Crystal & Space group & Functional & Remark & Result \\
\hline
InGaAs (In fraction 0.3125)/SiGe (Ge fraction 0.1875) heterojunction, (110) orientation, at the in-plane lattice constant of GaAs & - & ML-HSE06 + spin-orbit coupling & this method failed a lab check & VBO (In$_{0.3125}$Ga$_{0.6875}$As − Si$_{0.8125}$Ge$_{0.1875}$) 0.14 eV \\
Ag$_{2}$PtF$_{6}$ & P4$_{2}$/mnm, No. 136 & ML-r2SCAN & - & formation enthalpy -1.45 eV per atom \\